These calculated values have been blurred a little, so none is exact.

Using approximate r2SCAN, we find that the migration energy (Em) for three-dimensional transport for diffusion of interstitial bromine in rock-salt magnesium oxide (q=+1) (remark: The lowest form's or the saddle's largest moves, in the smaller cell and then in HSE06, add up to over 0.8 Å, so HSE06's value is less sure) is about 2.54 eV.
The approximate r2SCAN functional places the migration energy (Em) for three-dimensional transport for v_Co-mediated Al_Co diffusion in fluorite-type cobalt disilicide at 3.20 eV.
For reference, the approximate HSE06 migration energy (Em) for three-dimensional transport for diffusion of interstitial cobalt in zinc-blende boron nitride (q=0, unpaired electrons: 1) is about 1.2 eV.
Estimated migration energy (Em) for three-dimensional transport for v_Te-mediated Cl_Te diffusion in zinc-blende ZnTe (q=+1) (approximate r2SCAN): about 2.34 eV.
This section concerns diffusion of interstitial tin in wurtzite aluminum nitride (q=0) (remark: r2SCAN's barrier changed by +0.33 eV from the smaller supercell to the larger, so it may not be converged in the cell's size), whose migration energy in the (0 0 1) plane in approximate r2SCAN is about 1.5 eV.
For reference, the approximate HSE06 barrier to migration in the [0 1 0] direction for Fe migration by the interstitial mechanism in Al2O3 (C2/m, θ-phase, charge +3, unpaired electrons: 5) is 0.3 eV.
The approximate r2SCAN functional places the migration energy in the (0 0 1) plane for Pd migration by the interstitial mechanism in InGaAs2 (P-4m2, ordered zinc-blende, charge 0) at 0.01 eV.
Modelling He migration by the interstitial mechanism in BN (P63/mmc, hexagonal, charge 0) with approximate r2SCAN, one finds that the migration energy in the (0 0 1) plane is 0.44 eV.
For reference, the approximate HSE06 migration energy (Em) for three-dimensional transport for diffusion of interstitial phosphorus in anatase titanium dioxide (q=+5) is about 2.60 eV.
Approximate r2SCAN | diffusion of interstitial chlorine in corundum alumina (q=-1) (remark: In r2SCAN a form with the displaced host atom further from the guest, or the host further rearranged, lies up to 0.2 eV below the lowest compact form; The r2SCAN search in 270 sites also met a path whose top is at only about 0.8 eV) | migration energy (Em) for three-dimensional transport | about 0.86 eV
The migration energy (Em) for three-dimensional transport obtained with approximate HSE06 for diffusion of interstitial hydrogen in zinc-blende gallium arsenide (q=+1) is about 0.72 eV.
According to approximate r2SCAN, the migration energy in the (0 0 1) plane for diffusion of interstitial phosphorus in rhombohedral lithium tantalate (q=+3) equals about 3.6 eV.
Applied to W migration by the interstitial mechanism in YF3 (Pnma, orthorhombic, charge +2, unpaired electrons: 2), approximate r2SCAN gives the barrier to migration in the [0 1 0] direction as about 1.55 eV.
Approximate r2SCAN puts the migration energy (Em) for three-dimensional transport for B migration by the interstitial mechanism in AlAs (F-43m, zinc-blende, charge -1) at about 0.72 eV.
